- Zn4Sb4TeO9 (P42/mbc), at 300 K: ML-r²SCAN median heat-carrier lifetime 13.8 ps